Predictions of a model fitted to DFT for real and hypothetical materials

At the ML-DFT (r2SCAN) level, the Ti3AlC2/InAlP2(110) metal-semiconductor junction shows an interfacial energy per unit area (γ_int) of -0.66 J/m².
At the ML-DFT (r2SCAN) level, orthorhombic Y2AuGa (Amm2, #38) shows a plasma frequency ω_p of 3.31 eV.
At the ML-DFT (r2SCAN) level, the a-SiO2/a-HfO2 interface with Lu–Mg oxide interlayer (cation ratio 50:50) (remark: a learned potential made the glass; this method failed a lab check; the HfO2 is largely crystalline) shows a threshold voltage shift ΔV_th of -0.292 V.
According to ML-r2SCAN with HSE06's shift, non-crystalline Ge18Sb4Te78 (remark: a learned potential made the glass; this method failed a lab check) has a predicted Tauc-plot optical bandgap of 0.57 eV.
According to ML-DFT (r2SCAN), monoclinic NaGaO2 (sodium gallate) (C2/m, #12) has a low-frequency dielectric constant of 8.7.
At the ML-DFT (r2SCAN) level, triclinic Bi2Pd3RhO8 (P-1, #2) shows a K_0 of 122 GPa.
According to ML-r2SCAN+rVV10, YZnInSe3 (Cmcm) has an effective mass of holes of 0.62 m_e.
According to ML-r2SCAN+rVV10, non-crystalline 77.7HfO2–10.9Nb2O5–8MgO–3.4Al2O3 (mol%) (remark: a learned potential made the glass) has a volumetric mass density of 7.88 g/cm³.
According to ML-DFT (r2SCAN), the (101) surface of tetragonal Ru5As3 (I4/mcm, #140) has an electron work function of 4.74 eV.
At the ML-r2SCAN+rVV10 level, non-crystalline Si0.66Ba0.34O1.126N0.356 (remark: a learned potential made the glass) shows a volumetric mass density of 3.84 g/cm³.
According to ML-DFT (r2SCAN), rhombohedral RuC4O4I2 (R3, #146) (temperature: 300) has an average LTC at 300 K excluding isotope scattering, from r2SCAN Boltzmann transport calculations of 0.93 W m⁻¹ K⁻¹.
At the ML model of a dielectric-dependent hybrid with spin–orbit coupling level, Ba0.5Sr0.5TiO3/La0.5Bi0.5LuO3 on CaTiO3(001) (remark: this method failed a lab check) shows an electron barrier from Ba0.5Sr0.5TiO3 into La0.5Bi0.5LuO3 of 1.39 eV.
At the ML-DFT (r2SCAN) level, cubic Cs2TiGeH6Pd2 (Fm-3m, #225) shows a predicted VBM–CBM gap of 0.47 eV.
According to ML-DFT (r2SCAN), the (10-11) surface of hexagonal SrIn3 (P6_3/mmc, #194) has an electron work function of 3.57 eV.
At the ML-r2SCAN+rVV10 level, a film of MgSiN2(010) on PtS2(0001) (remark: this method failed a lab check) shows an interfacial work of separation of 0.46 J/m².
At the ML-DFT (r2SCAN) level, the (101) surface of Ho3AlO6 (Pnnm) shows an E_surf of 1.43 J/m².
According to ML-r2SCAN+rVV10 with HSE06 band edges, the Ta(110)/Ba2OTe(001) interface (remark: this method failed a lab check) has a Schottky barrier height for electrons of -0.08 eV.
At the ML-DFT (r2SCAN) level, a pair of Ni_Au and Au_Ni antisite defects in tetragonal NiPdPt3Au3 (I4mm, #107) (charge: 0) shows a formation energy of a close antisite pair of 0.03 eV.
At the ML-r2SCAN+rVV10 level, Pb(111) on WSi-ended W5Si3(110) (W5Si3 structure) (remark: this method failed a lab check) shows an interfacial work of separation of 2.07 J/m².
According to ML-DFT (r2SCAN), hexagonal HoHg3 (P6_3/mmc, #194) has a formation energy of -0.43 eV per atom.
According to ML-hybrid DFT (HSE06), trigonal SrRhV2O8 (P-3, #147) has a predicted VBM–CBM gap of 1.62 eV.
According to ML-r2SCAN+rVV10, hexagonal LiTaS2 (P6_3/mmc, #194) has an effective mass of holes of 0.58 m_e.
At the ML-r2SCAN+rVV10 level, KLaMo2O8 (C2/m) shows an electron band mass of 3.4 m_e.
At the ML-hybrid DFT (HSE06) level, the (021) surface of MgCrSi4B6 (P-1) (from the bulk band edges) shows a valence band maximum below the vacuum level of 4.90 eV.